ML-r²SCAN+U predicts that Ba<sub>2</sub>ZrWO<sub>6</sub> [I4/mmm] has a stiffness coefficient c<sub>11</sub> of 312 GPa. ML-r²SCAN gives KTl<sub>2</sub>TaS<sub>4</sub> [Pmn2<sub>1</sub>] a stiffness coefficient c<sub>11</sub> of 31 GPa. ML-r²SCAN predicts that Yb<sub>4</sub>Co<sub>2</sub>ZrSi<sub>4</sub> [C2/m] has a stiffness coefficient c<sub>11</sub> of 136 GPa. ML-r²SCAN gives ScFe<sub>3</sub> [Immm] a stiffness coefficient c<sub>11</sub> of 203 GPa. ML-r²SCAN predicts that Ca<sub>2</sub>Ga<sub>4</sub>NiGe<sub>4</sub> [P4<sub>2</sub>/mcm] has a stiffness coefficient c<sub>11</sub> of 99 GPa. ML-r²SCAN gives Ho<sub>4</sub>Sc<sub>8</sub>Si<sub>3</sub>P<sub>9</sub> [R3m] a stiffness coefficient c<sub>11</sub> of 185 GPa. ML-r²SCAN predicts that BaTb2O4 [Pnma] has a stiffness coefficient c<sub>11</sub> of 199 GPa. ML-r²SCAN predicts that LaPt2CuAu [I-4m2] has a stiffness coefficient c<sub>11</sub> of 172 GPa. ML-r²SCAN predicts that Ti4Ga3Ge [Pmm2] has a stiffness coefficient c<sub>11</sub> of 210 GPa. ML-r²SCAN gives ScIrO<sub>4</sub> [I4<sub>1</sub>md] a stiffness coefficient c<sub>11</sub> of 418 GPa. ML-r²SCAN predicts that La2ScGa7Fe3Co [P-4m2] has a stiffness coefficient c<sub>11</sub> of 151 GPa. ML-r²SCAN gives NaRh<sub>2</sub>GeP [I4mm] a stiffness coefficient c<sub>11</sub> of 206 GPa. ML-r²SCAN gives Sc<sub>3</sub>NiRu<sub>2</sub>Ge<sub>3</sub> [P-62m] a stiffness coefficient c<sub>11</sub> of 253 GPa. ML-r²SCAN predicts that Bi<sub>2</sub>MgO<sub>4</sub> [P-3] has a stiffness coefficient c<sub>11</sub> of 95 GPa. ML-r²SCAN gives LaMgMnTl2Pd [Amm2] a stiffness coefficient c<sub>11</sub> of 96 GPa. ML-r²SCAN predicts that La<sub>4</sub>InAl [C2/m] has a stiffness coefficient c<sub>11</sub> of 67 GPa. ML-r²SCAN predicts that Sc6ZnPt5 [Cmmm] has a stiffness coefficient c<sub>11</sub> of 196 GPa. ML-r²SCAN gives Al<sub>8</sub>Cd<sub>2</sub>HgRh [P31m] a stiffness coefficient c<sub>11</sub> of 134 GPa. ML-r²SCAN predicts that HoMoGe4 [Pbam] has a stiffness coefficient c<sub>11</sub> of 216 GPa. ML-r²SCAN predicts that LaMg<sub>2</sub>SbO<sub>6</sub> [R3] has a stiffness coefficient c<sub>11</sub> of 256 GPa. ML-r²SCAN predicts that CaMg2Ag2Sn2 [R-3m] has a stiffness coefficient c<sub>11</sub> of 115 GPa. ML-r²SCAN predicts that Ru<sub>8</sub>Rh<sub>4</sub>C [Fd-3m] has a stiffness coefficient c<sub>11</sub> of 541 GPa. ML-r²SCAN+U predicts that NiPt(BO<sub>3</sub>)<sub>2</sub> [R-3] has a stiffness coefficient c<sub>11</sub> of 390 GPa. ML-r²SCAN gives Ca<sub>3</sub>CuPt<sub>8</sub>S<sub>4</sub> [Cmcm] a stiffness coefficient c<sub>11</sub> of 185 GPa. ML-r²SCAN predicts that Ti7Bi3 [C2/m] has a stiffness coefficient c<sub>11</sub> of 157 GPa. ML-r²SCAN predicts that Sc<sub>2</sub>MnSe [Cmcm] has a stiffness coefficient c<sub>11</sub> of 134 GPa. ML-r²SCAN predicts that DyMoB<sub>2</sub> [Pnma] has a stiffness coefficient c<sub>11</sub> of 339 GPa. ML-r²SCAN gives Sc<sub>4</sub>SnFe<sub>2</sub>Te [P-6m2] a stiffness coefficient c<sub>11</sub> of 131 GPa. ML-r²SCAN predicts that NdTeF [P4/nmm] has a stiffness coefficient c<sub>11</sub> of 128 GPa. ML-r²SCAN predicts that Pt5Rh [Pm] has a stiffness coefficient c<sub>11</sub> of 367 GPa. ML-r²SCAN predicts that YSnZn [Cmcm] has a stiffness coefficient c<sub>11</sub> of 129 GPa. ML-r²SCAN+U predicts that Ca<sub>2</sub>NbPO<sub>6</sub> [C2] has a stiffness coefficient c<sub>11</sub> of 136 GPa.